Surrogate-model predictions for possibly hypothetical materials (not simulated directly)

compound	method	remark	hole barrier from Al<sub>0.625</sub>Ga<sub>0.375</sub>Sb into MgSe [eV]
junction between Ga<sub>0.375</sub>Al<sub>0.625</sub>Sb and MgSe grown on GaSb(001)	ML-HSE06 + spin-orbit coupling	this method failed a lab check	2.20